Estimates for ideal, clean interfaces

Ni3C(10-14) grown on Sr4As2O(001) | ML-predicted r2SCAN+rVV10 (remark: this method failed a lab check: work of separation) | W_sep 1.8 J m⁻²
Ta(110) grown on Hf3Te2(001) | ML-predicted r2SCAN+rVV10 | W_sep 1.76 J m⁻²
VNi3(001) grown on BaTiF6(11-20) | ML-predicted r2SCAN+rVV10 (remark: this method failed a lab check: work of separation) | W_sep 0.97 J m⁻²
ScAl3(111) grown on BaAg5(0001) | ML-predicted r2SCAN+rVV10 | W_sep 2.27 J m⁻²
I4/mcm Hf2Si(211) on R-3m PtCoO2(01-12) | ML-predicted r2SCAN+rVV10 | W_sep 3.86 J m⁻²
Ru(10-10) grown on Hf5Si3(10-11) | ML-predicted r2SCAN+rVV10 | W_sep 4.87 J m⁻²
La2Hf2O7(110) grown on MgF2(100) | ML-predicted r2SCAN+rVV10 | W_sep 0.67 J m⁻²
NbRu(101) grown on Pd3Te2(010) | ML-predicted r2SCAN+rVV10 | W_sep 2.93 J m⁻²
Be(0001) grown on As2Se3(010) | ML-predicted r2SCAN+rVV10 (remark: this method failed a lab check: work of separation) | W_sep 0.33 J m⁻²
NiSb2(010) grown on Dy2O3(110) | ML-predicted r2SCAN+rVV10 (remark: this method failed a lab check: work of separation) | W_sep 0.95 J m⁻²
Ag(100) grown on Pd2B(101) | ML-predicted r2SCAN+rVV10 | W_sep 2.42 J m⁻²
ZnSe(110) grown on RbLaSe2(10-14) | ML-predicted r2SCAN+rVV10 | W_sep 0.32 J m⁻²
VB(111) grown on ScAl3(110) | ML-predicted r2SCAN+rVV10 | W_sep 3.07 J m⁻²
Fm-3m Pd(100) on R-3c Zr3O(10-11) | ML-predicted r2SCAN+rVV10 | W_sep 4.73 J m⁻²
P-6m2 NbN(10-10) on P63/mmc Al5C3N(0001) | ML-predicted r2SCAN+rVV10 (remark: this method failed a lab check: work of separation) | W_sep 1.31 J m⁻²
Fd-3m NdPt2(100) on Fm-3m HfC(100) | ML-predicted r2SCAN+rVV10 | W_sep 2.48 J m⁻²
I4/mcm W5Si3(110) on P63/mmc Ru(10-10) | ML-predicted r2SCAN+rVV10 | W_sep 5.38 J m⁻²
TiO2(100) [P4_2/mnm] grown on Xe(100) | ML-predicted r2SCAN+rVV10 | W_sep 0.15 J m⁻²
Be(10-10) grown on V2GaC(0001) | ML-predicted r2SCAN+rVV10 | W_sep 4.59 J m⁻²
TiSi2(001) [Cmcm] grown on Pb(100) | ML-predicted r2SCAN+rVV10 | W_sep 1.24 J m⁻²
Na(110) in contact with SrHfO3(001) | ML-predicted r2SCAN+rVV10 (remark: this method failed a lab check: a work of adhesion's change between two substrates) | W_sep 0.71 J m⁻²
P42/mnm IrO2(101) on R-3m As(0001) | ML-predicted r2SCAN+rVV10 | W_sep 1.19 J m⁻²
Au(111) in contact with Sn-terminated Zr2SnC(0001) | ML-predicted r2SCAN+rVV10 (remark: this method has passed no lab check, and failed one on pairs that react) | W_sep 2.22 J m⁻²
AlTaO4(001) grown on VS4(010) | ML-predicted r2SCAN+rVV10 | W_sep 0.32 J m⁻²
P63/mmc Cd(0001) on I4/m Ga2Te5(121) | ML-predicted r2SCAN+rVV10 (remark: this method failed a lab check: work of separation) | W_sep 0.61 J m⁻²
SrF2(110) grown on CsPbCl3(110) | ML-predicted r2SCAN+rVV10 | W_sep 0.39 J m⁻²
Ta2C(0001) grown on Bi(0001) | ML-predicted r2SCAN+rVV10 | W_sep 1.58 J m⁻²
LaNi2(111) grown on TiW(111) [bcc (111)] | ML-predicted r2SCAN+rVV10 | W_sep 3.01 J m⁻²
YZn(110) grown on Cd(0001) | ML-predicted r2SCAN+rVV10 | W_sep 1.76 J m⁻²
KErTe2(0001) grown on Sr2NBr(0001) | ML-predicted r2SCAN+rVV10 | W_sep 0.19 J m⁻²
NiGe(001) grown on TbHg(100) | ML-predicted r2SCAN+rVV10 | W_sep 3.1 J m⁻²
V(110) grown on Ta2Se3(10-1) | ML-predicted r2SCAN+rVV10 | W_sep 2.39 J m⁻²